Estimates, from a fitted model

For each compound: ML-estimated band-gap energy [eV]; ML-estimated shear modulus [gigapascals]; ML-estimated coefficient of thermal expansion [10⁻⁶ K⁻¹]
BaPt₀.₂Mn₀.₈O₃: 1.71, 53, 12.0
ZnB₂O₆ (#136): 5.28, 40.8, 12.6
Sr₂CrAsSe₅: 1.08, 21.4, 15.6
CsHoSe₂: 3.05, 23.6, 16.0
Rb₃Dy₂Cu₄Cl₁₃: 3.65, 9.4, 24.3
Cs₇MnTe₃Cl₂₁: 2.60, 7.2, 37.8
DyBi₃TeO₉: 2.69, 49.3, 9.4
Cs2SnBr3.37Cl2.63: 3.52, 5.7, 39.8
Cs₂Na₂Zn₂Sb₂Se₇: 2.03, 9.6, 25.2
K₉HgTe₁₀B₃: 2.08, 7.0, 29.8
K₂NbCu₂S₄: 2.51, 16.7, 22.9
Lu₀.₅₃Dy₀.₄₇VO₄: 3.63, 53, 4.6
Er2BaNiS5: 1.32, 37.8, 13.3
Zn₂N₀.₉C₀.₁Cl: 3.24, 29.0, 12.4
CaSiS₃: 3.89, 21.4, 12.6
Sr0.31Ca0.69FeO2: 2.07, 51, 12.3